Machine-learning estimates, not calculations

estimated HSE06 predicts that a vacant W site next to a Be_i interstitial in 2H-WSe2 in P63/mmc has an equilibrium binding energy at the valence band's top of 1.15 eV.

ML-HSE06 predicts that Sn on the La sublattice next to F on the O sublattice in hexagonal La2O3 in P-3m1 has a neutral binding energy of 2.39 eV.

estimated r2SCAN gives B_i with charge -1 in ZnO (wurtzite) a hopping barrier for long-range diffusion of 1.29 eV.

ML-estimated HSE06 gives the nearest-neighbour configuration of an extra Cr atom between lattice sites and the Cl-on-O substitution in Si2N2O in Cmc21 (remark: shallow levels aren't counted) a +1/0 charge-state transition energy above the VBM of 4.3 eV.

surrogate HSE06 predicts that a tellurium vacancy next to interstitial carbon in zinc-blende ZnTe has a binding energy (positive if they attract) (v_Te(+2) + C_i(-1) → v_Te–C_i(+1)) of 1.88 eV.

estimated HSE06 gives a nearest-neighbor pair of interstitial Li and interstitial F in low quartz (SiO2) (remark: shallow levels aren't counted) a 0/-2 charge-state transition energy above the VBM of 7.61 eV.

surrogate r2SCAN gives the +3 state of Ru atom at an interstitial site in bulk 2H-MoS2 a migration energy of 1.44 eV.

ML-predicted HSE06 gives the Li interstitial immediately neighbouring the Cu interstitial in monoclinic HfO2 a binding energy associated with Cu_i(+1) + Li_i(+1) → Cu_i–Li_i(+2) of 0.01 eV.

ML-estimated HSE06 predicts that a nearest-neighbor pair of a Cl interstitial and an In atom occupying an Al site in wurtzite AlN has a complex binding energy for total charge -1 of 0.31 eV.

estimated HSE06 predicts that interstitial vanadium diffusion in monoclinic zirconium oxide (+2 charge state) has a migration barrier of 2.61 eV.

ML-HSE06 gives B replacing an In atom paired with interstitial In in zinc-blende InP a binding energy associated with B_In(0) + In_i(+1) → B_In–In_i(+1) of 1.04 eV.

ML-estimated HSE06 gives a single Cu interstitial paired with interstitial Be at nearest-neighbour distance in fluorite CaF2 a binding energy, neutral complex from neutral partners of 0.61 eV.